Learned estimates of DFT results.

Compound & Symmetry & System & Theory & Remark & Result \\
\hline
monoclinic In$_{6}$S$_{7}$ & P2$_{1}$/m & Cl$_\text{S}$ defect, under the most favorable growth conditions for the defect & ML-r2SCAN+rVV10 with HSE06 band edges & further charges may be stable & midgap formation energy 0.29 eV \\
Rb2SiP2 & Ibam & Rb on P's site, in the growth that favours it most & ML-r2SCAN with HSE06 band edges & further charges may be stable & midgap formation energy 2.41 eV \\
monoclinic MgZn$_{2}$Te$_{3}$ & Cc & Cl$_\text{i}$ defect & an ML model of the study of a defect (r2SCAN+rVV10, against HSE06's band edges) & further charges may be stable & energy of formation of the defect with the Fermi energy at the gap centre, in the growth limit that favours it 2.03 eV \\
monoclinic Ag$_{2}$Ga$_{2}$TeSe$_{3}$ & C2 & Si$_\text{Ga}$ defect, under the most favorable growth conditions for the defect & ML-r2SCAN+rVV10 with HSE06 band edges & further charges may be stable & midgap formation energy 0.53 eV \\
monoclinic Ga$_{7}$BN$_{8}$ & Cm & Au$_\text{Ga}$ defect & an ML model of the study of a defect (r2SCAN, against HSE06's band edges) & further charges may be stable & energy of formation of the defect with the Fermi energy at the gap centre, in the growth limit that favours it 5.57 eV \\
rhombohedral MgO$_{9}$N & R$\bar{3}$m & B$_\text{N}$ defect, under the most favorable growth conditions for the defect & ML-r2SCAN with HSE06 band edges & further charges may be stable & midgap formation energy 1.70 eV \\
trigonal MnGeO$_{3}$ & P$\bar{3}$1m & Sn$_\text{Ge}$ defect & an ML model of the study of a defect (r2SCAN, against HSE06's band edges, with one trapped carrier's self-interaction removed) & further charges may be stable & energy of formation of the defect with the Fermi energy at the gap centre, in the growth limit that favours it 0.69 eV \\
rhombohedral HgTiO$_{3}$ & R$\bar{3}$ & N$_\text{O}$ defect & an ML model of the study of a defect (r2SCAN+rVV10, against HSE06's band edges) & further charges may be stable & energy of formation of the defect with the Fermi energy at the gap centre, in the growth limit that favours it 4.36 eV \\
BeCN2 & I-42d & interstitial H, in the growth that favours it most & ML-r2SCAN with HSE06 band edges & further charges may be stable & midgap formation energy 2.21 eV \\
cubic Si(SeO$_{3}$)$_{2}$ & Pa$\bar{3}$ & H$_\text{i}$ defect, under the most favorable growth conditions for the defect & ML-r2SCAN with HSE06 band edges & further charges may be stable & midgap formation energy 1.30 eV \\
trigonal GeTi$_{3}$O$_{8}$ & P3$_{2}$21 & Ge$_\text{Ti}$ defect, under the most favorable growth conditions for the defect & ML-r2SCAN with HSE06 band edges & further charges may be stable & midgap formation energy -0.03 eV \\
orthorhombic Cu$_{2}$MgSnS$_{4}$ & Pmn2$_{1}$ & S$_\text{Cu}$ defect, under the most favorable growth conditions for the defect & ML-r2SCAN with HSE06 band edges & further charges may be stable & midgap formation energy 2.18 eV \\